ML-r²SCAN+rVV10 on a learned potential's paths gives interstitial zinc diffusion in ordered Mg0.5Zn0.5Se (R3m) (ion charge: 2, path: the easiest) an E_m of 0.63 eV.
ML-r²SCAN with HSE06 band edges gives the Gd3Si5/α-Ga2O3 (0001) metal-semiconductor junction (remark: this method failed a lab check; 4f levels left out) an n-type SBH of 0.11 eV.
ML-r2SCAN predicts that the NbRh/H-terminated diamond (001) metal-semiconductor junction has an energy per unit interface area of 2.37 J m⁻².
ML-r²SCAN+rVV10 with HSE06 band edges predicts that F on Se's site in Ag3NbSe2S2 (Cmm2) (remark: further charges may be stable) has a (+/0) defect level above the top of the valence band of 1.18 eV.
ML-r²SCAN+rVV10 with HSE06 band edges predicts that Vac_S in Ag2GeMgSTe3 (Cm) (in the growth that favours it most) (remark: further charges may be stable) has a ΔH_f (E_F = E_VBM + E_g/2) of 1.43 eV.
ML-r2SCAN predicts that the (101) surface of GeSi3C4 (I-42m) has an ionization potential of 5.28 eV.
ML-r2SCAN gives a pair of Ag_Zn and Zn_Ag antisite defects in intermetallic Ag6CuZn2 (C2/c) (charge: 0) an antisite pair formation energy (nearby sites) of -0.04 eV.
ML-r2SCAN gives SrCo2O4 (Pnma) a total (electronic + ionic) dielectric constant of 11.2.
ML-r2SCAN predicts that a-Ti45B34Si21 (remark: a learned potential made the glass; the modulus is about 15% above a fully relaxed glass's) has a Young's modulus (Y) of 204 GPa.
ML-HSE06 predicts that Br3Cl4CsW3 (P-31c) has an estimated band-gap energy of 3.92 eV.
ML-HSE06 predicts that the (001) facet of strontium scandium indium oxide (Sr3Sc2In2O9) (I4/mmm) (from the bulk band edges) has an ionization potential of 5.27 eV.
ML-r²SCAN+rVV10 with HSE06 band edges gives the Ta2GaC (0001)/NaTmS2 (10-14) contact (remark: this method failed a lab check; 4f levels left out) an n-type SBH of 0.31 eV.
ML-r²SCAN and r²SCAN+rVV10 predicts that ordered Ca0.5Ba0.5Te (Pm) has an ε_∞ of 5.71.
ML-PBEsol gives sodium tantalum nitride (NaTa2N3) (Imma) a bulk resistivity at room temperature of 52 μΩ-cm.
ML-r²SCAN+rVV10 predicts that AgAsGa2Te2 (I-4m2) (remark: without LO-TO splitting) has an ω_max(Γ) of 252 1/cm.
ML-r²SCAN+rVV10 with HSE06 band edges predicts that the CoSi (100)/TmN (100) contact (remark: this method failed a lab check; 4f levels left out) has an n-type SBH of 0.00 eV.